Task: estimate the ML-r²SCAN+rVV10 result for a-Zn0.63W0.19In0.1Ge0.08O1.51 (remark: a learned potential made the glass).
Answer: Young's modulus 75 GPa

Task: estimate the ML-r²SCAN+rVV10 result for amorphous hafnium zirconium silicon oxynitride (Zr/(Hf+Zr+Si) = 0.1, Si/(Hf+Zr+Si) = 0.06, N/(N+O) = 0.21) (remark: a learned potential made the glass).
Answer: Young's modulus 154 GPa

Task: estimate the ML-r²SCAN+rVV10 result for amorphous Sn57Zn37Al6 oxide (remark: a learned potential made the glass).
Answer: Young's modulus 121 GPa

Task: estimate the ML-r²SCAN+rVV10 result for amorphous Si36Se37S27 (remark: a learned potential made the glass).
Answer: Young's modulus 14 GPa

Q: What does ML-r²SCAN+rVV10 give for amorphous Ti60Bi25Ta15 oxide (remark: a learned potential made the glass)?
A: The Young's modulus is 94 GPa.

Task: estimate the ML-r²SCAN+rVV10 result for amorphous Al61Ga30W9 oxide (remark: a learned potential made the glass).
Answer: Young's modulus 125 GPa

Q: What does ML-r²SCAN+rVV10 give for a-Si0.49Ca0.42B0.09O1.54 (remark: a learned potential made the glass)?
A: The Young's modulus is 67 GPa.

Q: What does ML-r²SCAN+rVV10 give for amorphous Ge24As9Te67 (remark: a learned potential made the glass)?
A: The Young's modulus is 20 GPa.

Task: estimate the ML-r2SCAN result for Co0.75Cu0.2Si0.05 amorphous alloy (remark: a learned potential made the glass; the modulus is about 15% above a fully relaxed glass's).
Answer: Young's modulus 142 GPa

Task: estimate the ML-r²SCAN+rVV10 result for amorphous Hf47Pb31Ga22 oxide (remark: a learned potential made the glass).
Answer: Young's modulus 76 GPa

Task: estimate the ML-r²SCAN+rVV10 result for amorphous Mo50La40Al10 oxide (remark: a learned potential made the glass).
Answer: Young's modulus 59 GPa

Task: estimate the ML-r²SCAN+rVV10 result for amorphous B30N46C24 at 3.109 g/cm³ (remark: a learned potential made the glass).
Answer: Young's modulus 531 GPa

Task: estimate the ML-r²SCAN+rVV10 result for amorphous silicon aluminum zirconium oxynitride (Al/(Si+Al+Zr) = 0.37, Zr/(Si+Al+Zr) = 0.22, N/(N+O) = 0.35) (remark: a learned potential made the glass).
Answer: Young's modulus 148 GPa

Q: What does ML-r²SCAN+rVV10 give for a-In0.39Te0.31Se0.23Si0.07 (remark: a learned potential made the glass)?
A: The Young's modulus is 29 GPa.

Task: estimate the ML-r²SCAN+rVV10 result for amorphous carbon-hydrogen (66 at.% C and 34 at.% H, mass density 2.215 g cm⁻³) (remark: a learned potential made the glass).
Answer: Young's modulus 254 GPa

Q: What does ML-r²SCAN+rVV10 give for a-Al0.61N0.29Y0.1 (mass density 2.763 g cm⁻³) (remark: a learned potential made the glass)?
A: The Young's modulus is 176 GPa.

Task: estimate the ML-r²SCAN+rVV10 result for a-Sn0.82Zn0.12Ga0.06O1.85 (remark: a learned potential made the glass).
Answer: Young's modulus 126 GPa

Q: What does ML-r²SCAN+rVV10 give for a-N0.63B0.3C0.07 (mass density 1.925 g cm⁻³) (remark: a learned potential made the glass)?
A: The Young's modulus is 113 GPa.

Task: estimate the ML-r²SCAN+rVV10 result for a-La0.67N0.33 (mass density 2.467 g cm⁻³) (remark: a learned potential made the glass).
Answer: Young's modulus 56 GPa

Task: estimate the ML-r²SCAN+rVV10 result for amorphous aluminum boron zirconium oxynitride (B/(Al+B+Zr) = 0.23, Zr/(Al+B+Zr) = 0.07, N/(N+O) = 0.23) (remark: a learned potential made the glass).
Answer: Young's modulus 150 GPa

Q: What does ML-r²SCAN+rVV10 give for amorphous silicon boron oxynitride (B/(Si+B) = 0.16, N/(N+O) = 0.25) (remark: a learned potential made the glass)?
A: The Young's modulus is 92 GPa.

Q: What does ML-r²SCAN+rVV10 give for amorphous silicon lanthanum oxynitride (La/(Si+La) = 0.1, N/(N+O) = 0.77) (remark: a learned potential made the glass)?
A: The Young's modulus is 188 GPa.

Task: estimate the ML-r²SCAN+rVV10 result for amorphous Ti44Si40Hf16 oxide (remark: a learned potential made the glass).
Answer: Young's modulus 90 GPa

Q: What does ML-r²SCAN+rVV10 give for a-Mg0.83Te0.17O1.17 (remark: a learned potential made the glass)?
A: The Young's modulus is 106 GPa.